Machine-learning estimates (not simulated directly)

ML-r2SCAN gives Na2ScInSi4O12 (space group #5) a widest phonon gap of 141 cm-1. ML-r2SCAN predicts that CuGa3P2S2 (space group #115) has a widest phonon gap of 28 cm-1. ML-r2SCAN predicts that RbTaSb2 (space group C2/c) has a widest phonon gap of 14 cm-1. ML-r2SCAN+rVV10 predicts that CuZnNiSnSe4 (space group P2) has a widest phonon gap of 9 cm-1. ML-r2SCAN gives ZnGaMoN (space group Cm) a widest phonon gap of 156 cm-1. ML-r2SCAN+rVV10 gives MgBi (space group #61) a widest phonon gap of 32 cm-1. ML-r2SCAN predicts that Sc2Al24MoIr2 (space group #204) has a widest phonon gap of 7 cm-1. ML-r2SCAN+U predicts that SiAlVO4 (space group #74) has a widest phonon gap of 26 cm-1. ML-r2SCAN+rVV10 predicts that CsYS2 (space group #166) has a widest phonon gap of 19 cm-1. ML-r2SCAN gives CaPaCd2PbF12 (space group C2/m) a widest phonon gap of 11 cm-1. ML-r2SCAN gives Ag3MgF7 (space group #8) a widest phonon gap of 10 cm-1. ML-r2SCAN+rVV10 gives Ag2CdGeTe2Se2 (space group #42) a widest phonon gap of 27 cm-1. ML-r2SCAN+rVV10 predicts that GeSn2As3 (space group #12) has a widest phonon gap of 15 cm-1. ML-r2SCAN gives TlH2AsO4 (space group #43) a widest phonon gap of 1356 cm-1. ML-r2SCAN gives Al3Si6Pt4W9 (space group #8) a widest phonon gap of 30 cm-1. ML-r2SCAN+rVV10 predicts that YTl8Ag7Te8Se24 (space group I-42d) has a widest phonon gap of 15 cm-1. ML-r2SCAN predicts that Mg4As6N12Se (space group I-43m) has a widest phonon gap of 101 cm-1. ML-r2SCAN gives Zr5AgP3 (space group #193) a widest phonon gap of 33 cm-1. ML-r2SCAN predicts that Ag2TiGeS4 (space group #82) has a widest phonon gap of 50 cm-1. ML-r2SCAN predicts that Gd2Be2SnO7 (space group P-421m) has a widest phonon gap of 36 cm-1. ML-r2SCAN gives Zr3ScCo2O (space group #12) a widest phonon gap of 58 cm-1. ML-r2SCAN gives Sb3O4Cl (space group #10) a widest phonon gap of 32 cm-1. ML-r2SCAN+rVV10 predicts that K2YP2S7 (space group #5) has a widest phonon gap of 106 cm-1. ML-r2SCAN predicts that Co5Al3 (space group Pbam) has a widest phonon gap of 12 cm-1. ML-r2SCAN predicts that KTi3B2 (space group #191) has a widest phonon gap of 102 cm-1. ML-r2SCAN predicts that ScCo4Sb5Mo5Au (space group #193) has a widest phonon gap of 3 cm-1. ML-r2SCAN+rVV10 predicts that PdZnMnSnSe4 (space group #164) has a widest phonon gap of 6 cm-1. ML-r2SCAN gives Cu5Si (space group #65) a widest phonon gap of 10 cm-1. ML-r2SCAN gives Ba18NiHf8O36 (space group I4/mmm) a widest phonon gap of 28 cm-1. ML-r2SCAN+U gives MnYLiF6 (space group #8) a widest phonon gap of 1 cm-1. ML-r2SCAN gives LiLuF4 (space group #14) a widest phonon gap of 4 cm-1. ML-r2SCAN gives RhAs2 (space group #14) a widest phonon gap of 0 cm-1.